Machine-learning estimates, not calculations

4H-SiC, substitutional Ta on the Si sublattice paired with a Ta atom occupying a Si site
functional: ML-HSE06
pair binding energy at total charge 0: 0.94 eV

β-Ga2O3 in C2/m, P_O substitution paired with Si substituting for O
functional: ML-predicted HSE06
binding energy (positive if they attract) (between neutral defects): 1.73 eV

romarchite (SnO), first-neighbour pair formed by substitutional Si on the Sn site and a single Ti atom replacing Sn
functional: surrogate HSE06
complex binding energy for total charge 0: 0 eV

zircon, ZrSiO4, P-on-Si substitution in the first coordination shell of Se substituting for O
functional: surrogate HSE06
neutral binding energy: 0.64 eV

AlN, N-site Br with an adjacent N vacancy with charge -1, wurtzite
functional: ML-r2SCAN
diffusion barrier: 4.81 eV

diamond cubic Si, nearest-neighbor pair of a Fe_i interstitial and substitutional Se on the Si sublattice
functional: surrogate HSE06
remark: shallow levels aren't counted
E_C − ε(+1/0): 0.38 eV

wurtzite ZnO in P63mc, Mo at a site normally held by Zn as a nearest neighbour of one H atom in an interstitial position
functional: ML-predicted HSE06
remark: shallow levels aren't counted
thermodynamic +2/+1 level above the valence band: 2.13 eV

α-quartz SiO2, complex of a single F atom replacing O and one O atom in an interstitial position at nearest-neighbour separation
functional: estimated HSE06
binding energy for E_F pinned at mid-gap: 4.59 eV

θ-Al2O3, Y on the Al site paired with a V_O vacancy
functional: ML-predicted HSE06
stabilization energy of the pair in Y_Al(0) + v_O(0) → Y_Al–v_O(0): 0.59 eV

anatase TiO2, one La atom in place of a host Ti atom and one Be atom in place of a host Ti atom side by side
functional: ML-predicted HSE06
remark: shallow levels aren't counted
-1/-3 ionization level above the VBM: 1.66 eV

GaAs in F-43m, migration of interstitial Re, zinc-blende, charge 0
functional: estimated r2SCAN
migration energy: 1.04 eV

2H-MoS2, nearest-neighbor pair of silicon on the sulfur site and phosphorus substituting for sulfur
functional: ML-HSE06
binding energy associated with P_S(-1) + Si_S(0) → P_S–Si_S(-1): 0.51 eV